A fitted model's guesses for materials that may not exist (not calculations):

LiKMg<sub>2</sub>Sb<sub>2</sub> [P-3m1]
functional: ML-r²SCAN+rVV10
conduction-band effective mass: 0.40 mₑ

Na<sub>4</sub>TeO<sub>5</sub> [I4/m], at a temperature of 300 K
functional: ML-r2SCAN meta-GGA
k<sub>L</sub> (no isotope scattering): 4.5 W/(m·K)

MnNbVO<sub>6</sub> [Cm], neutral oxygen monovacancy, under oxygen-rich conditions
functional: ML-HSE06 hybrid DFT
energy of formation: 3.56 eV

P21 HfZrO4(001) [ferroelectric hafnia (100)] on R-3c Ga2O3(01-12)
functional: ML-r²SCAN+rVV10 with HSE06 band edges
valence band lineup (HfZrO<sub>4</sub> measured from Ga<sub>2</sub>O<sub>3</sub>): 0.07 eV

crystalline W<sub>3</sub>Lu/amorphous Al<sub>2</sub>O<sub>3</sub> interface, with 2 O/nm² at the interface
functional: ML-r2SCAN meta-GGA
remark: a learned potential made the glass; this method failed a lab check
effective work function (EWF): 3.91 eV

α-Ga<sub>2</sub>O<sub>3</sub>(11-20) with a PdSn<sub>3</sub> overlayer
functional: ML-r²SCAN with HSE06 band edges
remark: this method failed a lab check
barrier height Φ<sub>Bn</sub>: 0.85 eV

TlZn2AuO4 [R-3m]
functional: ML-r2SCAN meta-GGA
Drude plasma frequency: 1.28 eV

Ba<sub>13</sub>Ac<sub>2</sub>Ti<sub>16</sub>O<sub>48</sub> [R3m]
functional: ML-r2SCAN meta-GGA
static dielectric constant κ: 69

film of tetragonal Ba<sub>2</sub>SnO<sub>4</sub>(001) on cubic C(100), fit 3
functional: ML-r²SCAN+rVV10
remark: this method failed a lab check
work of separation per unit area: 0.84 J/m²

Er2Tl4Mo3Br2O13 [I-4], O on Br's site
functional: ML-HSE06 hybrid DFT
remark: further charges may be stable; 4f levels left out
trap level E<sub>t</sub> − E<sub>v</sub> (0/1-): 1.02 eV

Pt<sub>2</sub>Ti<sub>4</sub>N<sub>3</sub>(0001) [P-3m1]
functional: ML-r2SCAN meta-GGA
work function φ: 4.33 eV

amorphous silicon magnesium oxynitride (Mg/(Si+Mg) = 0.08, N/(N+O) = 0.15)
functional: ML-r2SCAN meta-GGA
remark: a learned potential made the glass
energy of formation (E<sub>form</sub>): -2.57 eV atom⁻¹

Ag<sub>2</sub>HgGeTe<sub>2</sub>S<sub>2</sub>(100) [C2]
functional: an ML model of the study of adsorption in HSE06+D4 (starting from r²SCAN's structures)
hydrogen adsorption energy E<sub>ads</sub> at the HSE06-D4 level: 0.83 eV

triclinic AsCs4GaS10 [P-1]
functional: ML-r²SCANh
formation energy per atom: -0.89 eV atom⁻¹

CoAg<sub>2</sub>IrPt<sub>6</sub> [R3m]
functional: ML-r2SCAN meta-GGA
shear modulus μ: 80 GPa

BaAg3ZnRu3O12 [R-3]
functional: ML-r2SCAN meta-GGA
estimated band gap: 0.00 eV